Compound & Functional & Interfacial energy σ [J/m²] \\
\hline
Zn on a SiGe(100) substrate & ML-r2SCAN meta-GGA & 0.8 \\
Eu on ZnO(0001) & ML-r2SCAN meta-GGA & -5.2 \\
ScNi2Ga on Si(110), with segregated Pd & ML-r2SCAN meta-GGA & -0.3 \\
RhO₂ on a Si(111) substrate & ML-r2SCAN meta-GGA & -6.6 \\
Y₂In on a Ga₂AsP(001) substrate & ML-r2SCAN meta-GGA & -1.8 \\
HfGe₂ on a CdS(10-10) substrate & ML-r2SCAN meta-GGA & -0.5 \\
TiB on InAs(110) & ML-r2SCAN meta-GGA & 1.2 \\
TaMoN on AlGaAs2(001) & ML-r2SCAN meta-GGA & 0.4 \\
ScNi on a Ga₂AsP(110) substrate & ML-r2SCAN meta-GGA & -0.8 \\
TiIr₃ on an AlP(001) substrate & ML-r2SCAN meta-GGA & 0.7 \\
Mg₅Ga₂ on a Si(110) substrate, with interfacial S & ML-r2SCAN meta-GGA & 0.2 \\
AuCu on InGaAs2(110) & ML-r2SCAN meta-GGA & 0.7 \\
IrGe on a 3C-SiC(110) substrate & ML-r2SCAN meta-GGA & 1.6 \\
AgZn on a SiGe(100) substrate & ML-r2SCAN meta-GGA & 0.9 \\
Zr₂Ga on a diamond(111) substrate & ML-r2SCAN meta-GGA & 2.5 \\
Ir on an InP(110) substrate & ML-r2SCAN meta-GGA & 0.7 \\
Y₅Sn₃ on a F-terminated diamond(100) substrate & ML-r2SCAN meta-GGA & -3.0 \\
LaRh₃ on a CdZnTe₂(001) substrate & ML-r2SCAN meta-GGA & -0.4 \\
LaC₂ on a BeTe(001) substrate & ML-r2SCAN meta-GGA & -0.6 \\
LaS on a Si(110) substrate & ML-r2SCAN meta-GGA & 1.1 \\
NiSi on a β-Ga₂O₃(010) substrate & ML-r2SCAN meta-GGA & 1.1 \\
PdCoO₂ on an AlGaN₂(10-10) substrate & ML-r2SCAN meta-GGA & -0.9 \\
TaRu on a H-terminated diamond(111) substrate & ML-r2SCAN meta-GGA & 1.0 \\
Mo₃Si on a 6H-SiC(0001) substrate & ML-r2SCAN meta-GGA & 2.3 \\